Machine-learning estimates for known or invented materials (not first-principles results):

ML-r2SCAN predicts that orthorhombic Ba3Al4O9 (space group #35) has a highest piezoelectric d constant for shear deformation of 8.9 pC/N.
ML-r2SCAN gives orthorhombic Sr2BiAsO6 (space group #36) a highest piezoelectric d constant for shear deformation of 9.0 pC/N.